Estimated by a model fitted to DFT

According to ML-predicted r²SCAN+rVV10, Fm3̄m ZrN(100) covered by I4/mmm TiGa₃(001) has an interfacial work of separation of 1.96 J/m2.
At the ML-predicted r²SCAN+rVV10 level, P63/mmc Os(10-11) on Pm-3m HoHg(100) shows an interfacial work of separation of 4.09 J/m2.
According to ML-predicted r²SCAN+rVV10, R3̄m Cs₂O(101̄4) covered by F4̄3m GaAs(110) has an interfacial work of separation of 0.41 J/m2.
At the ML-predicted r²SCAN+rVV10 level, C2/c LaNbO₄(110) covered by Cmc2₁ MoP₂(010) (remark: this method failed a lab check: work of separation) shows an interfacial work of separation of 0.75 J/m2.
According to ML-predicted r²SCAN+rVV10, R3̄ CaPdF₆(112̄0) covered by P4₂/mnm SnO₂(101) has an interfacial work of separation of 1.28 J/m2.
At the ML-predicted r²SCAN+rVV10 level, Pa3̄ FeS₂(100) covered by I4₁/a BaWO₄(001) shows an interfacial work of separation of 1.18 J/m2.
According to ML-predicted r²SCAN+rVV10, R3̄ ZnTiO₃(101̄4) covered by Imma BaAg₂(011) (remark: this method failed a lab check: work of separation) has an interfacial work of separation of 0.95 J/m2.
According to ML-predicted r²SCAN+rVV10, Sb(0001) on CaWO4(112) (scheelite structure) (remark: this method failed a lab check: a work of adhesion's change between two substrates) has an interfacial work of separation of 0.33 J/m2.
According to ML-predicted r²SCAN+rVV10, P63/mcm Ta5N6(10-10) on Pnma Ca2SiO4(100) (remark: this method failed a lab check: work of separation) has an interfacial work of separation of 1.48 J/m2.
At the ML-predicted r²SCAN+rVV10 level, I4₁/amd Mo₂N(100) covered by P3₁21 IrGe₄(101̄0) shows an interfacial work of separation of 2.63 J/m2.
At the ML-predicted r²SCAN+rVV10 level, Pnma LaCrO₃(110) covered by Im3̄m Nb(110) (remark: this method failed a lab check: work of separation) shows an interfacial work of separation of 2.67 J/m2.
According to ML-predicted r²SCAN+rVV10, Pm-3m MgAu(110) on C2/m As2Te3(201) (remark: this method failed a lab check: work of separation) has an interfacial work of separation of 0.76 J/m2.
At the ML-predicted r²SCAN+rVV10 level, Ca(111) bonded to sinoite-structured Si₂N₂O(110) (remark: this method failed its lab check) shows an interfacial work of separation of 2.44 J/m2.
According to ML-predicted r²SCAN+rVV10, Ibam Ba₂ZnAs₂(010) covered by P4/nmm TaMoN(001) (remark: this method failed a lab check: work of separation) has an interfacial work of separation of 0.92 J/m2.
According to ML-predicted r²SCAN+rVV10, La(111) bonded to berlinite-structured GaPO₄(011̄2) (remark: this method failed a lab check: a work of adhesion's change between two substrates) has an interfacial work of separation of 2.46 J/m2.
At the ML-predicted r²SCAN+rVV10 level, Pm3̄m SrZrO₃(110) covered by P4/mmm MnAl(001) (remark: this method failed a lab check: work of separation) shows an interfacial work of separation of 1.67 J/m2.